Estimates for ideal, clean interfaces

PtGeSe(100)/AgAlO₂(101̄0) interface
functional: ML-r2SCAN+rVV10
ideal work of separation (W_sep): 1 J/m^2

Sn(100)/B₆O(011̄2) interface
functional: ML-r2SCAN+rVV10
remark: this method failed a lab check: work of separation
ideal work of separation (W_sep): 2 J/m^2

PtCoO₂(011̄2)/RuO₂(101) interface
functional: ML-r2SCAN+rVV10
ideal work of separation (W_sep): 1.7 J/m^2

Au(110)/AgI(110) interface
functional: ML-r2SCAN+rVV10
remark: this method failed a lab check: work of separation
ideal work of separation (W_sep): 0.9 J/m^2

Li(110)–N-terminated Ta₂N(0001) interface
functional: ML-r2SCAN+rVV10
remark: this method has passed no lab check, and failed one on pairs that react
separation work: 2.8 J/m^2

MgPSe₃(0001)/AgScO₂(0001) interface
functional: ML-r2SCAN+rVV10
ideal work of separation (W_sep): 0.8 J/m^2

CuAu(101)–Nb-terminated NbB₂(0001) interface
functional: ML-r2SCAN+rVV10
remark: this method has passed no lab check, and failed one on pairs that react
separation work: 4 J/m^2

Im-3m Ir3Ge7(110) on Cmcm ZrGe2(010)
functional: ML-r2SCAN+rVV10
ideal work of separation (W_sep): 2.4 J/m^2

P-31m Li2ZrF6(10-11) on P-3m1 MgBr2(0001)
functional: ML-r2SCAN+rVV10
ideal work of separation (W_sep): 0.2 J/m^2

YPt₂(111)/NaRhO₂(0001) interface
functional: ML-r2SCAN+rVV10
remark: this method failed a lab check: work of separation
ideal work of separation (W_sep): 1.1 J/m^2

TaRu(101)/Na₃OCl(100) interface
functional: ML-r2SCAN+rVV10
remark: this method failed a lab check: work of separation
ideal work of separation (W_sep): 2.4 J/m^2

TiIr₃(111)/V(111) interface
functional: ML-r2SCAN+rVV10
ideal work of separation (W_sep): 5.4 J/m^2

Nb₄O₅(100)/ZrW₂(110) interface
functional: ML-r2SCAN+rVV10
ideal work of separation (W_sep): 4 J/m^2

P4/nmm ZrSiS(001) on R-3m Y2C(0001)
functional: ML-r2SCAN+rVV10
ideal work of separation (W_sep): 2.2 J/m^2

Nb₃B₄(001)/CoSn₂(100) interface
functional: ML-r2SCAN+rVV10
ideal work of separation (W_sep): 2.9 J/m^2

WB(112)/tetragonal GeO₂(100) interface
functional: ML-r2SCAN+rVV10
remark: this method failed a lab check: work of separation
ideal work of separation (W_sep): 1.7 J/m^2

TbMg(110)/NbB(111) interface
functional: ML-r2SCAN+rVV10
ideal work of separation (W_sep): 3 J/m^2

NdOCl(001)/YSF(101̄0) interface
functional: ML-r2SCAN+rVV10
ideal work of separation (W_sep): 0.6 J/m^2

V₃B₄(001)/Nb₃B₂(100) interface
functional: ML-r2SCAN+rVV10
ideal work of separation (W_sep): 5.3 J/m^2

NiAl(110) on YAlO3(100) (orthorhombic perovskite structure)
functional: ML-r2SCAN+rVV10
remark: this method failed a lab check: a work of adhesion's change between two substrates
separation work: 1.4 J/m^2

BaMoO₃(100)/TbTe(100) interface
functional: ML-r2SCAN+rVV10
ideal work of separation (W_sep): 1.4 J/m^2

FeAl₆(100)/MgB₂(101̄1) interface
functional: ML-r2SCAN+rVV10
ideal work of separation (W_sep): 2.3 J/m^2

Ta₂Ni(110)/SrCuAs(0001) interface
functional: ML-r2SCAN+rVV10
remark: this method failed a lab check: work of separation
ideal work of separation (W_sep): 1.3 J/m^2

CrB(111)/WB₂(0001) interface
functional: ML-r2SCAN+rVV10
ideal work of separation (W_sep): 5.9 J/m^2